amorphous Al34Hf34Si32 oxynitride with 45% N
functional: ML-r2SCAN+rVV10
remark: a learned potential made the glass
density (d): 5.71 g/cm^3

Pt4LaAg (R3m)
functional: ML-r2SCAN meta-GGA
ω_p: 4.11 eV

stack of two Pd3Pb2I2 monolayers
functional: ML-r2SCAN+rVV10
remark: this method failed a lab check
interlayer separation energy: 0.390 J m-2

Mn2Co5Ni2B4O20 (R-3)
functional: ML-HSE06 hybrid DFT
predicted energy band gap: 2.12 eV